Predictions of a model fitted to DFT for known or invented materials (not simulated directly):

Within ML-r²SCAN, Pa3Rh7Ge4 (protactinium rhodium germanide) in C2/m is found to have a spectral reflectance R(λ) at 650 nm of 55.0 %.
Within ML-r²SCAN, YPdB4 (yttrium palladium boride) in I4/mmm is found to have a spectral reflectance R(λ) at 650 nm of 50.4 %.
HoGe7MoPt15 in C2/m was studied in ML-r²SCAN, where its spectral reflectance R(λ) at 650 nm equals 56.1 %.
Within ML-r²SCAN, Sr5MgCu intermetallic in P4/mmm is found to have a spectral reflectance R(λ) at 650 nm of 68.9 %.
ThMoSn2 intermetallic in Pnma was studied in ML-r²SCAN+rVV10, where its spectral reflectance R(λ) at 650 nm equals 50.6 %.
WMgTa3 intermetallic in Pnma was studied in ML-r²SCAN, where its spectral reflectance R(λ) at 650 nm equals 58.7 %.
Within ML-r²SCAN, Ba35Sr5Y8Ag32 in P1 is found to have a spectral reflectance R(λ) at 650 nm of 57.0 %.
HfGa8 in I4/mmm was studied in ML-r²SCAN, where its spectral reflectance R(λ) at 650 nm equals 79.2 %.
Within ML-r²SCAN, SrRhPdSi2 (strontium rhodium palladium silicide) in I-4m2 is found to have a spectral reflectance R(λ) at 650 nm of 57.2 %.
BiNi2Co2Fe7Sb in P-6m2 was studied in ML-r²SCAN, where its spectral reflectance R(λ) at 650 nm equals 58.3 %.
Within ML-r²SCAN+rVV10, NbWS4 (niobium tungsten sulfide) in Pm is found to have a spectral reflectance R(λ) at 650 nm of 26.7 %.
Within ML-r²SCAN, LaNpS2 in R-3m is found to have a spectral reflectance R(λ) at 650 nm of 50.3 %.
Within ML-r²SCAN, Sr2Pd4In3Ge (strontium palladium indium germanide) in P-4m2 is found to have a spectral reflectance R(λ) at 650 nm of 74.9 %.
Within ML-r²SCAN, Hf5Ge3Se in P63/mcm is found to have a spectral reflectance R(λ) at 650 nm of 48.8 %.
ZrAu5O in P4/mmm was studied in ML-r²SCAN, where its spectral reflectance R(λ) at 650 nm equals 50.2 %.
Tm2Co21B6 in Fm-3m was studied in ML-r²SCAN, where its spectral reflectance R(λ) at 650 nm equals 58.5 %.